# Neural-network predictions for real and hypothetical materials (not first-principles results)

We ran ML-r2SCAN meta-GGA on NaLiB12H12 (P212121) and found that its ε_ion is 1.90. We ran ML-r2SCAN and r2SCAN+rVV10 on potassium magnesium arsenide (KMgAs) (P21/c) and found that its ε_ion is 4.7. We ran ML-r2SCAN+U and HSE06 on radium vanadium oxide (Ra2VO4) (P21/c) and found that its ε_ion is 14.6. When Fe3Al2Si3Se12 (Cc) is calculated with ML-r2SCAN+U and HSE06, the ε_ion is 3.51.